Calculated results with some random noise added

Crystal & Symmetry & Case & Method & Remark & Result \\
\hline
HfO$_2$ & Pca2$_1$ & nearest-neighbor $\mathrm{Al_{Hf}}$–$\mathrm{Ta_{Hf}}$ pair & approximate HSE & - & pairing energy ($\mathrm{Al_{Hf}}$[-] + $\mathrm{Ta_{Hf}}$[+] ⇌ ($\mathrm{Al_{Hf}}$–$\mathrm{Ta_{Hf}}$)[0], energy released on pairing) 0.96 eV \\
α-Al$_2$O$_3$ & - & nearest-neighbor $\mathrm{F_{O}}$–$\mathrm{Ge_{Al}}$ pair & approximate HSE & some electrons of F_O–Ge_Al(-3) may be the host's own & pairing energy ($\mathrm{F_{O}}$[-] + $\mathrm{Ge_{Al}}$[2-] ⇌ ($\mathrm{F_{O}}$–$\mathrm{Ge_{Al}}$)[3-], energy released on pairing) 2.04 eV \\
GaN & - & $\mathrm{Mn_{Ga}}$ defect & approximate HSE & - & (-/0) CTL above the VBM 1.84 eV \\
4H-SiC & P63mc & Be on Si's site next to Be on Si's site & approximate HSE & Be_Si–Be_Si(-4) may not be converged; Be_Si–Be_Si can rearrange into a lower defect & (4-/3-) CTL above the VBM 2.26 eV \\